Surrogate-model predictions

According to ML-predicted HSE06, the Li_Y-Zn_Y pair in bixbyite Y2O3 has a binding energy (positive if they attract) (Li_Y(-1) + Zn_Y(-1) → Li_Y–Zn_Y(-2)) of 0.42 eV.
According to ML-HSE06, a nearest-neighbor pair of an O interstitial and substitutional N on the O sublattice in wurtzite ZnO has a complex binding energy, N_O(0) + O_i(0) → N_O–O_i(0) of 0.58 eV.
According to ML-estimated HSE06, substitutional Li on the Zr sublattice paired with a F atom at an interstitial site in monoclinic ZrO2 has a reaction energy gain for Li_Zr(-1) + F_i(-1) → Li_Zr–F_i(-2) of 1.41 eV.
According to ML-HSE06, a nearest-neighbor pair of W at a B site and Se on the As site in zinc-blende BAs has a binding energy (positive if they attract) (Se_As(+1) + W_B(0) → Se_As–W_B(+1)) of 0.7 eV.
At the ML-estimated HSE06 level, N on O's site next to Se on O's site in monoclinic HfO2 shows a fixed-charge binding energy (q = +1) of 1.85 eV.
At the surrogate HSE06 level, the Lu-on-Si substitution in the first coordination shell of Sn occupying one Si site in orthorhombic Si2N2O (remark: shallow levels aren't counted) shows a location of ε(+1/0) above the valence band edge of 0.54 eV.
According to ML-estimated r2SCAN, N_Si–V_Si pair in TiSi2 (C54) has a migration barrier of 1 eV.
At the ML-predicted HSE06 level, an extra, interstitial silicon atom beside an extra, interstitial potassium atom in α-quartz SiO2 shows a binding energy of the +1 complex of 0.8 eV.
At the surrogate r2SCAN level, La_int [+3] in GaSb (zinc-blende) shows a rate-limiting migration barrier of 1.35 eV.
According to ML-HSE06, La on Ge's site next to a vacancy of Ge in rutile GeO2 has a fixed-charge binding energy for La_Ge(-1) + v_Ge(-3) → La_Ge–v_Ge(-4) of 0.55 eV.
According to estimated r2SCAN, Hf_i in the +2 charge state in Si (diamond-cubic) has a migration barrier of 1.97 eV.
According to ML-estimated HSE06, Li on In's site next to interstitial F in zinc-blende InP [F-43m] has a pair binding energy at total charge -2 of 0.47 eV.